Estimated by a model fitted to DFT

Compound; Method; Remark; Work of separation [J/m²]
CsS(011) grown on InSb(110); estimated r²SCAN+rVV10; -; 0.2
P63/mmc BaAgSb(10-10) on R-3c GaF3(01-12); estimated r²SCAN+rVV10; -; 0.7
ScB12(100) grown on TiB2(0001); estimated r²SCAN+rVV10; -; 5.8
Mo2C(101) grown on t-HfO2(101); estimated r²SCAN+rVV10; this method failed a lab check: work of separation; 2